Machine-learning estimates, not calculations

HfZrO4 in Pc, Sr_Hf substitutional defect in the first coordination shell of the Fe-on-Hf substitution, an ordered alloy
functional: ML-estimated HSE06
binding energy for E_F pinned at mid-gap: -0.09 eV

zinc-blende GaP, Hf on Ga's site next to Ti on Ga's site
functional: surrogate HSE06
binding energy of the +2 complex: -0.25 eV